Neither calculated nor measured, every value below is a machine-learned model's estimate of what the named method would find. Some random noise has been added.

Checked the estimated HSE06 interstitial detachment energy (cost of moving the added interstitial far from the cluster, all species neutral) for a vacant site bordered by one B in substitutional positions in Ge after capturing interstitial Zn and got 4.8 eV.
For bixbyite Y2O3 with a single N interstitial sitting right next to interstitial Ru, estimated HSE06 gives the pair binding energy (energy of the isolated neutral defects minus that of the neutral pair) as 4.56 eV.
Modelling a single vanadium interstitial adjacent to interstitial Ta in cubic BN with estimated HSE06, one finds that the pair stabilization energy (energy saved by combining two neutral defects into a neutral complex) is about 4.59 eV.
Estimated r2SCAN predicts the work of separation (relaxed, with the impurity staying on whichever surface gives the lower energy) for the Sn(100)/NbO(110) (niobium monoxide structure) interface after the addition of 4.7 atoms/nm² of Zr (remark: not checked against measurements) to be 2.5 J/m².
Applied to one Cl atom in an interstitial position sitting between the amorphous Al0.8Y0.2O1.5 film and the Ge(001) surface (remark: an idealized interface; a learned potential made the glass), estimated r2SCAN gives the segregation energy (minimum dopant energy over interface sites minus its energy within the semiconductor) as about -3.64 eV.
Here the pairing energy (isolated neutral defects minus neutral pair, positive if bound) for Ru at an interstitial site next to Al on the Si sublattice in SiGe is given by estimated HSE06 as about 1.7 eV.
We consider a pair of adjacent defects in rutile SnO2 comprising the Sn monovacancy and Au on the Sn sublattice, for which the estimated HSE06 neutral binding energy (referenced to the two isolated neutral defects, positive if pairing is favoured) is 1.6 eV.
The estimated r2SCAN segregation energy (negative when the best interface site is more stable than a site inside the semiconductor) for a single Al interstitial located at the Ge(111)/PdSi boundary (remark: an idealized interface) is -3.86 eV.
Estimated work of separation (relaxed, with the impurity staying on whichever surface gives the lower energy) for Al(111)/tetragonal zirconia-type HfO2(101) with 8.9e14 atoms/cm² of N between film and substrate (remark: not checked against measurements) (estimated r2SCAN): 2.6 J/m².
